# Output of a DFT surrogate for known or invented materials (not first-principles results)

Calculations on melt-quenched amorphous SiO₂–Al₂O₃–La₂O₃ (90.1 mol% SiO₂, 6.6 mol% Al₂O₃, 3.3 mol% La₂O₃) with ML-r2SCAN with HSE06's shift (remark: a learned potential made the glass; this method failed a lab check) yield a predicted Tauc gap of 6.8 eV.
Calculations on amorphous Ga56Zr44 oxide with ML-r2SCAN with HSE06's shift (remark: a learned potential made the glass; this method failed a lab check) yield a predicted Tauc gap of 4.8 eV.
Calculations on amorphous Si77Al19Fe4 oxide with ML-r2SCAN with HSE06's shift (remark: a learned potential made the glass; this method failed a lab check) yield a predicted Tauc gap of 5.5 eV.
Calculations on melt-quenched amorphous (ZrO₂)₀.₅₂₄(Al₂O₃)₀.₂₂(HfO₂)₀.₂₅₆ with ML-r2SCAN with HSE06's shift (remark: a learned potential made the glass; this method failed a lab check) yield a predicted Tauc gap of 5.3 eV.
Calculations on amorphous Hf64Mg29Ni7 oxide with ML-r2SCAN with HSE06's shift (remark: a learned potential made the glass; this method failed a lab check) yield a predicted Tauc gap of 5.1 eV.
Calculations on melt-quenched amorphous (SnO₂)₀.₄₉₄(ZnO)₀.₃₅₆(Ga₂O₃)₀.₁₄₉ with ML-r2SCAN with HSE06's shift (remark: a learned potential made the glass; this method failed a lab check) yield a predicted Tauc gap of 2.4 eV.
Calculations on amorphous Hf70Nb13Al12Si5 oxide with ML-r2SCAN with HSE06's shift (remark: a learned potential made the glass; this method failed a lab check) yield a predicted Tauc gap of 4.5 eV.
Calculations on melt-quenched amorphous Si₁₈As₁₃Te₆₀Se₉ (at.%) with ML-r2SCAN with HSE06's shift (remark: a learned potential made the glass; this method failed a lab check) yield a predicted Tauc gap of 0.9 eV.
Calculations on melt-quenched amorphous La₂₈As₁₈Se₅₄ (at.%) with ML-r2SCAN with HSE06's shift (remark: a learned potential made the glass; this method failed a lab check) yield a predicted Tauc gap of 2.0 eV.
Calculations on amorphous Al44Zn42P14 oxide with ML-r2SCAN with HSE06's shift (remark: a learned potential made the glass; this method failed a lab check) yield a predicted Tauc gap of 4.2 eV.
With ML-r2SCAN with HSE06's shift, we obtain for amorphous As20Zr11Si69 (remark: a learned potential made the glass; this method failed a lab check) a predicted Tauc gap of 1.5 eV.
Calculations on amorphous Pb59Te41 with ML-r2SCAN with HSE06's shift (remark: a learned potential made the glass; this method failed a lab check) yield a predicted Tauc gap of 0.9 eV.
With ML-r2SCAN with HSE06's shift, we obtain for melt-quenched amorphous (TiO₂)₀.₇₂₆(La₂O₃)₀.₁₇₂(Nb₂O₅)₀.₁₀₂ (remark: a learned potential made the glass; this method failed a lab check) a predicted Tauc gap of 4.3 eV.
Calculations on amorphous Si85Ni9B6 oxide with ML-r2SCAN with HSE06's shift (remark: a learned potential made the glass; this method failed a lab check) yield a predicted Tauc gap of 6.1 eV.
With ML-r2SCAN with HSE06's shift, we obtain for melt-quenched amorphous Al₂O₃–Sc₂O₃ (63 mol% Al₂O₃, 37 mol% Sc₂O₃) (remark: a learned potential made the glass; this method failed a lab check) a predicted Tauc gap of 5.8 eV.
Calculations on melt-quenched amorphous SnO₂–HfO₂–SiO₂ (91 mol% SnO₂, 6 mol% HfO₂, 3 mol% SiO₂) with ML-r2SCAN with HSE06's shift (remark: a learned potential made the glass; this method failed a lab check) yield a predicted Tauc gap of 2.4 eV.
Calculations on amorphous Sb70As10S8In12 with ML-r2SCAN with HSE06's shift (remark: a learned potential made the glass; this method failed a lab check) yield a predicted Tauc gap of 0.3 eV.
With ML-r2SCAN with HSE06's shift, we obtain for amorphous Si74Ir26 oxynitride with 21% N (remark: a learned potential made the glass; this method failed a lab check) a predicted Tauc gap of 4.1 eV.
With ML-r2SCAN with HSE06's shift, we obtain for melt-quenched amorphous Ge₂₈Si₁₃Te₂₆Se₃₃ (at.%) (remark: a learned potential made the glass; this method failed a lab check) a predicted Tauc gap of 1.0 eV.
With ML-r2SCAN with HSE06's shift, we obtain for melt-quenched amorphous (Al₂O₃)₀.₄₉₃(GeO₂)₀.₄₁₈(HfO₂)₀.₀₉ (remark: a learned potential made the glass; this method failed a lab check) a predicted Tauc gap of 4.9 eV.
With ML-r2SCAN with HSE06's shift, we obtain for amorphous Sb26S43Se31 (remark: a learned potential made the glass; this method failed a lab check) a predicted Tauc gap of 1.4 eV.
Calculations on melt-quenched amorphous Zr₆As₃₇Sb₃₁Te₂₆ (at.%) with ML-r2SCAN with HSE06's shift (remark: a learned potential made the glass; this method failed a lab check) yield a predicted Tauc gap of 0.5 eV.
Calculations on melt-quenched amorphous Al₁₈As₁₁Te₄₉Se₂₂ (at.%) with ML-r2SCAN with HSE06's shift (remark: a learned potential made the glass; this method failed a lab check) yield a predicted Tauc gap of 0.9 eV.
With ML-r2SCAN with HSE06's shift, we obtain for melt-quenched amorphous (SiO₂)₀.₆₇₅(Y₂O₃)₀.₂₆₅(La₂O₃)₀.₀₆ (remark: a learned potential made the glass; this method failed a lab check) a predicted Tauc gap of 6.3 eV.
Calculations on melt-quenched amorphous (Ta₂O₅)₀.₅₂₇(TiO₂)₀.₄₇₃ with ML-r2SCAN with HSE06's shift (remark: a learned potential made the glass; this method failed a lab check) yield a predicted Tauc gap of 4.3 eV.
With ML-r2SCAN with HSE06's shift, we obtain for amorphous Hf54Si19B17Ca10 oxide (remark: a learned potential made the glass; this method failed a lab check) a predicted Tauc gap of 5.8 eV.
With ML-r2SCAN with HSE06's shift, we obtain for melt-quenched amorphous (SiO₂)₀.₇₂₆(B₂O₃)₀.₁₅₉(Li₂O)₀.₀₆₄(P₂O₅)₀.₀₅₁ (remark: a learned potential made the glass; this method failed a lab check) a predicted Tauc gap of 7.7 eV.
Calculations on amorphous Si35Ge34K31 oxide with ML-r2SCAN with HSE06's shift (remark: a learned potential made the glass; this method failed a lab check) yield a predicted Tauc gap of 4.9 eV.
With ML-r2SCAN with HSE06's shift, we obtain for melt-quenched amorphous Si₀.₈Al₀.₂O₀.₄₇N₀.₉₅ (remark: a learned potential made the glass; this method failed a lab check) a predicted Tauc gap of 4.9 eV.
With ML-r2SCAN with HSE06's shift, we obtain for amorphous Si44Zr36Ge20 oxide (remark: a learned potential made the glass; this method failed a lab check) a predicted Tauc gap of 5.7 eV.
Calculations on melt-quenched amorphous Ba₀.₅₉Al₀.₄₁O₀.₆₇N₀.₃₆ with ML-r2SCAN with HSE06's shift (remark: a learned potential made the glass; this method failed a lab check) yield a predicted Tauc gap of 2.9 eV.
With ML-r2SCAN with HSE06's shift, we obtain for glassy Al2O3–B2O3–SiO2 (57.9 mol% Al2O3, 29 mol% B2O3, 13.1 mol% SiO2) (remark: a learned potential made the glass; this method failed a lab check) a predicted Tauc gap of 6.3 eV.